Machine-learning estimates, not calculations

ML-r²SCAN+rVV10 run on Cu(110)/RuO₂(101) finished: W_sep = 1.9 J/m^2
ML-r²SCAN+rVV10 run on Pm-3m HfRu(100) on I4/m Ga2Te5(101) (remark: this method failed a lab check: work of separation) finished: W_sep = 3 J/m^2
ML-r²SCAN+rVV10 run on RuO₂(101)/HgF₂(100) (remark: this method failed a lab check: work of separation) finished: W_sep = 1.8 J/m^2
ML-r²SCAN+rVV10 run on Mg(0001)/TaN(10−10) (tungsten carbide type) interface (remark: this method has passed no lab check, and failed one on pairs that react) finished: W_sep = 1.9 J/m^2
ML-r²SCAN+rVV10 run on cubic ZnS(110)/LaTaO₄(100) finished: W_sep = 0.9 J/m^2
ML-r²SCAN+rVV10 run on rhombohedral LaAlO₃(11-20)/RbHoO₂(10-14) finished: W_sep = 1.1 J/m^2
ML-r²SCAN+rVV10 run on YPt₃(110)/V₂C(110) finished: W_sep = 5.7 J/m^2
ML-r²SCAN+rVV10 run on Pm-3m LaSn3(110) on I41/a CaWO4(112) (remark: this method failed a lab check: work of separation) finished: W_sep = 0.9 J/m^2
ML-r²SCAN+rVV10 run on InF₃(10-14)/Cu₂SiS₃(010) finished: W_sep = 1.3 J/m^2
ML-r²SCAN+rVV10 run on AlInP₂(100) [zincblende (110)]/CsAgO(110) finished: W_sep = 0.5 J/m^2
ML-r²SCAN+rVV10 run on Ho(10-10)/PdCu₃(111) finished: W_sep = 3.4 J/m^2
ML-r²SCAN+rVV10 run on P21/m Nb2Se3(10-1) on Fm-3m AcH2(111) finished: W_sep = 1.3 J/m^2
ML-r²SCAN+rVV10 run on VIr₃(110)/Cu₂SnS₃(010) (remark: this method failed a lab check: work of separation) finished: W_sep = 3.3 J/m^2
ML-r²SCAN+rVV10 run on Ag₂SO₄(011)/LaRhO₃(001) finished: W_sep = 1.4 J/m^2
ML-r²SCAN+rVV10 run on NiB(010)/Ba₂ZrO₄(001) (remark: this method failed a lab check: work of separation) finished: W_sep = 0.9 J/m^2
ML-r²SCAN+rVV10 run on R-3m RbHoS2(11-20) on R-3m KNdTe2(0001) finished: W_sep = 0.4 J/m^2